These calculated values have been blurred a little, so none is exact.

We consider ML WSSe (S side down) on an Al(111) electrode, for which the approximate r2SCAN+rVV10 unrelaxed W_sep is 0.4 J/m2.
Approximate r2SCAN meta-GGA migration barrier along [0 0 1] for cobalt interstitial migration in Si2N2O (Cmc2_1, no. 36, orthorhombic, charge state +1, unpaired electrons: 2): about 0.78 eV.
The conduction-band edge of the top layer above that of the bottom layer that approximate r2SCAN+rVV10 with HSE06 band edges assigns to the PtSSe/PdS2 vdW heterojunction is about -0.2 eV.
The approximate r2SCAN meta-GGA prediction for the activation energy of diffusion of Mn migration by the vacancy mechanism in Mo (Im-3m, bcc, on Mo's site, paired with a vacancy of Mo) is about 4.75 eV.
In approximate HSE06 hybrid DFT, the trap level Et − Ev (0/1−) associated with the La_Zr–La_Zr center in zircon (ZrSiO4) is 0.28 eV.
With exchange and correlation described by approximate HSE06 hybrid DFT, the pairing energy for p-type limit, EF = Ev (positive means attraction) for the In_Zn–Na_Zn center in wurtzite ZnO (remark: a level of Na_Zn may be missing) is about 0.86 eV.
The minimum segregation energy for Te dissolved in Pd at 700 K, according to approximate r2SCAN meta-GGA, is about -0.87 eV.
In this work, the lowest calculated energy vs. the NN pair (charge +1, separation 3.56 Å) for the Cl_O–La_Al center in alpha-Al2O3 (R-3c, no. 167) at the approximate r2SCAN meta-GGA level is about 0.93 eV.
We consider the Sc_Ga–Zn_Ga center in wurtzite GaN (P6_3mc, no. 186), for which the approximate HSE06 hybrid DFT pairing energy for neutral pair from neutral constituents (positive means attraction) is about -0.35 eV.
With approximate r2SCAN meta-GGA, the minimum segregation energy for S dissolved in Cu at 800 K is about -1.3 eV.
For a system consisting of the Zr_In–O_i center in bixbyite In2O3 (Ia-3, no. 206), the approximate PBE0 trap level Et − Ev (1+/1−) is 2.2 eV.
For titanium-vacancy-assisted migration of titanium-site silver in TiSi2 (Fddd, no. 70, C54), we find the approximate r2SCAN meta-GGA migration barrier along [0 1 1] to be about 4.36 eV.
For titanium-vacancy-assisted migration of titanium-site scandium in TiO2 (P4_2/mnm, no. 136, rutile, charge state -5) (remark: The guest and the vacancy have formal charges of one sign, so they may repel, and be kept together only by the definition), the approximate HSE06 hybrid DFT three-dimensional migration energy is about 2.05 eV.
When the GaSe/Mo0.25W0.75Se2 vdW heterojunction (remark: this method failed a lab check: barrier for holes) is treated with approximate r2SCAN+rVV10 with HSE06 band edges, the valence-band edge of the bottom layer above that of the top layer is 0.50 eV.
With exchange and correlation described by approximate HSE06 hybrid DFT, the trap level Et − Ev (0/1−) for the C_Si–C_i center in 4H-SiC is 2.16 eV.
Question: For zinc-vacancy-assisted migration of zinc-site indium in ZnO (P6_3mc, no. 186, wurtzite, charge state -1), what is the migration energy for two-dimensional diffusion in the (0 0 1) plane in approximate HSE06 hybrid DFT? Answer: about 1.4 eV.
Q: What is the approximate r2SCAN meta-GGA three-dimensional migration energy for O migration by the vacancy mechanism in Si (Fd-3m, diamond-cubic, on Si's site, paired with a vacancy of Si, charge 0, unpaired electrons: 2) (remark: If the spin changes on the way, to 0 unpaired electrons, the barrier in r2SCAN could be as low as 1.97 eV; If the spin changes on the way, to 0 unpaired electrons, the barrier in HSE06 could be as low as 2.16 eV; In r2SCAN, in the smaller cell, this record's own spin lies at only 1.89 eV at the highest saddle of the path with 0 unpaired electrons)? A: about 2.2 eV.
The entry for the interface of SrHf0.25Sn0.75O3 with PbHfO3 (substrate: SrHf0.25Sn0.75O3(001)) records the approximate dielectric-dependent hybrid + SOC valence-band edge of the first layer above that of the second layer as about -1.4 eV.
